ML-r²SCAN with HSE06 band edges gives a Ti₂AlC/Si(100) Schottky junction (remark: this method failed a lab check) a Schottky barrier to the conduction band of 0.30 eV.

ML-r²SCAN with HSE06 band edges gives TiIr on GaN(000-1) (remark: this method failed a lab check) a Schottky barrier to the conduction band of 0.70 eV.

ML-r²SCAN with HSE06 band edges gives a Hf₃Si₂/GaAs(100) Schottky junction (remark: this method failed a lab check) a Schottky barrier to the conduction band of 0.59 eV.

ML-r²SCAN with HSE06 band edges gives a Zr₂Cu/ZnO(101̄0) Schottky junction (remark: this method failed a lab check) a Schottky barrier to the conduction band of -0.24 eV.

ML-r²SCAN with HSE06 band edges gives a VSi₂/AlN(0001̄) Schottky junction (remark: this method failed a lab check) a Schottky barrier to the conduction band of 1.93 eV.

ML-r²SCAN with HSE06 band edges gives a VPt₂/ZnO(101̄0) Schottky junction (remark: this method failed a lab check) a Schottky barrier to the conduction band of -0.11 eV.

ML-r²SCAN with HSE06 band edges predicts that a Zr₅Ge₃/Ga₂AsSb(001) Schottky junction (remark: this method failed a lab check) has a Schottky barrier to the conduction band of 0.12 eV.

ML-r²SCAN with HSE06 band edges predicts that Y3Si5 on GaN(000-1) (remark: this method failed a lab check) has a Schottky barrier to the conduction band of 0.06 eV.

ML-r²SCAN with HSE06 band edges predicts that a Hf₂Pd/ZnSe(001) Schottky junction (remark: this method failed a lab check) has a Schottky barrier to the conduction band of 0.95 eV.

ML-r²SCAN with HSE06 band edges predicts that a Ti₅Sn₃/3C-SiC(100) Schottky junction (remark: this method failed a lab check) has a Schottky barrier to the conduction band of 0.29 eV.

ML-r²SCAN with HSE06 band edges predicts that a Ti₃Au/β-Ga₂O₃(2̄01) Schottky junction (remark: this method failed a lab check) has a Schottky barrier to the conduction band of -0.32 eV.

ML-r²SCAN with HSE06 band edges gives a RhIn/Si(111) Schottky junction, with Te segregated at the interface (remark: this method failed a lab check) a Schottky barrier to the conduction band of 0.43 eV.

ML-r²SCAN with HSE06 band edges predicts that a ZrH/GaN(0001) Schottky junction (remark: this method failed a lab check) has a Schottky barrier to the conduction band of 0.69 eV.

ML-r²SCAN with HSE06 band edges gives a MoIr₃/AlGaN₂(101̄0) Schottky junction (remark: this method failed a lab check) a Schottky barrier to the conduction band of 2.13 eV.

ML-r²SCAN with HSE06 band edges predicts that TiOs on AlGaSb2(001) (remark: this method failed a lab check) has a Schottky barrier to the conduction band of 0.53 eV.

ML-r²SCAN with HSE06 band edges gives NbRh on BeTe(110) (remark: this method failed a lab check) a Schottky barrier to the conduction band of 1.68 eV.

ML-r²SCAN with HSE06 band edges predicts that a V₂C/Si(111) Schottky junction, with P segregated at the interface (remark: this method failed a lab check) has a Schottky barrier to the conduction band of 0.45 eV.

ML-r²SCAN with HSE06 band edges predicts that an Yb/O-terminated diamond(100) Schottky junction (remark: this method failed a lab check) has a Schottky barrier to the conduction band of 4.23 eV.

ML-r²SCAN with HSE06 band edges predicts that a Zr₂Si/O-terminated diamond(110) Schottky junction (remark: this method failed a lab check) has a Schottky barrier to the conduction band of 3.22 eV.

ML-r²SCAN with HSE06 band edges gives a NiZn/AlGaSb₂(110) Schottky junction (remark: this method failed a lab check) a Schottky barrier to the conduction band of 0.38 eV.

ML-r²SCAN with HSE06 band edges predicts that a Sc₃CoC₄/GaN(101̄0) Schottky junction (remark: this method failed a lab check) has a Schottky barrier to the conduction band of 1.05 eV.

ML-r²SCAN with HSE06 band edges predicts that a TiGe₂/AlGaN₂(0001̄) Schottky junction (remark: this method failed a lab check) has a Schottky barrier to the conduction band of 1.71 eV.

ML-r²SCAN with HSE06 band edges predicts that an IrTe₂/H-terminated diamond(100) Schottky junction (remark: this method failed a lab check) has a Schottky barrier to the conduction band of 4.91 eV.

ML-r²SCAN with HSE06 band edges predicts that a Ni/diamond(100) Schottky junction (remark: this method failed a lab check) has a Schottky barrier to the conduction band of 4.45 eV.